ML estimates for real and hypothetical materials

| formula | symmetry | case | functional | remark | result |
|---|---|---|---|---|---|
| amorphous La66Al25Sc9 oxide | - | - | ML-r²SCAN | a learned potential made the glass | formation energy per atom (ΔEf) -3.4 eV/atom |
| BaPdSnSi₂ | #107 | - | ML-r²SCAN | - | free-carrier plasma frequency 4.8 eV |
| Sc2CoMg | P4/mmm | neutral Co vacancy, Co-rich | ML-r²SCAN | - | formation energy 1.3 eV |
| glassy germanium-antimony-sulfur (8 at.% Ge, 7 at.% Sb and 85 at.% S) | - | - | an ML model of a learned potential | - | density 2.4 g/cm³ |